Surrogate-model predictions

Compound  Method  Remark  Ideal work of separation (W_sep) [J/m2]
rhombohedral La4Ti3O12 (0001) covered by fluorite CaF2 (111)  estimated r2SCAN+rVV10  -  0.61
rhombohedral ZnSnF6 (01-12) covered by ilmenite-type CaSnO3 (0001)  estimated r2SCAN+rVV10  -  0.68
palmierite-type Ba3V2O8 (0001) covered by cubic BaSnO3 (100)  estimated r2SCAN+rVV10  -  0.83
cubic NbRuSb (110) covered by hexagonal Zr (10-11)  estimated r2SCAN+rVV10  this method failed a lab check: work of separation  3.5
cubic Si (111) covered by trigonal HfSe2 (0001)  estimated r2SCAN+rVV10  -  1.02
cubic PrB6 (111) covered by cubic TiC (100)  estimated r2SCAN+rVV10  -  1.79
cubic RhSi (100) covered by hexagonal Hf5Si3 (10-10)  estimated r2SCAN+rVV10  -  3.98
trigonal Ge2Sb2Te5 (0001) covered by hexagonal Zn (0001)  estimated r2SCAN+rVV10  this method failed a lab check: work of separation  0.5
I4/mmm OsAl2(001) on C2/c LuNbO4(110)  estimated r2SCAN+rVV10  -  1.45
cubic LaPt2 (100) covered by tetragonal ZrAl3 (001)  estimated r2SCAN+rVV10  -  3.53
P6/mmm VB2(10-11) on Pm-3m LaMg(110)  estimated r2SCAN+rVV10  -  2.7
rhombohedral CuAlO2 (01-12) covered by L12 NbRh3 (110)  estimated r2SCAN+rVV10  this method failed a lab check: work of separation  1.59
monoclinic ZnSiO3 (100) covered by rhombohedral LaAlO3 (0001)  estimated r2SCAN+rVV10  -  1.71
B2 HoMg (110) covered by orthorhombic NiGe (101)  estimated r2SCAN+rVV10  -  2.88
orthorhombic AgCu2PS4 (010) covered by orthorhombic CuSbS2 (001)  estimated r2SCAN+rVV10  -  0.69
tetragonal Mo3B2 (201) covered by cubic YPd3 (100)  estimated r2SCAN+rVV10  -  3.67